Machine-learning estimates, not calculations

Q: What does ML-predicted HSE06 give for a complex of an aluminum atom occupying a cerium lattice site and a tin atom occupying a cerium lattice site in ceria (CeO<sub>2</sub>) (space group Fm-3m) (remark: shallow levels aren't counted)?
A: The double donor level (+1/+2) above E<sub>v</sub> is 0.65 eV.

Task: estimate the ML-estimated HSE06 result for a complex of a hafnium atom occupying a gallium lattice site and the fluorine interstitial in wurtzite GaN (space group P6<sub>3</sub>mc).
Answer: binding energy E<sub>b</sub> (positive means attraction) for Fermi level at the conduction band minimum 1.03 eV

Task: estimate the surrogate HSE06 result for a complex of a lithium atom occupying an aluminum lattice site and the manganese interstitial in wurtzite AlN (remark: shallow levels aren't counted).
Answer: donor level (0/+1) above E<sub>v</sub> 1.64 eV

Q: What does surrogate HSE06 give for Al on Zn's site next to Sr on Zn's site in zinc-blende ZnSe (space group F-43m)?
A: The binding energy E<sub>b</sub> (positive means attraction) for neutral pair from neutral constituents is 0.1 eV.